Compound & Method & Remark & Result \\
\hline
a-B$_{2}$Ge$_{2}$O$_{7}$/GaN heterojunction & ML-r2SCAN with hybrid band edges & a learned potential made the glass; this method failed a lab check & conduction band offset ΔE$_{c}$ (positive if lower in GaN) 2.39 eV \\
amorphous Mg44Te56 & ML-r²SCAN & a learned potential made the glass & static dielectric constant 13.5 \\
Ge/GaP$_{0.375}$Sb$_{0.625}$ interface, coherently strained to (110)-oriented Ge & ML-HSE06+SOC & this method failed a lab check & conduction band offset ΔE$_{c}$ (positive if lower in Ge) 0.05 eV \\
V$_{3}$Ge contact to CdZnTe$_{2}$(110) & ML-r2SCAN with HSE06 band edges & this method failed a lab check & electron injection barrier 0.48 eV \\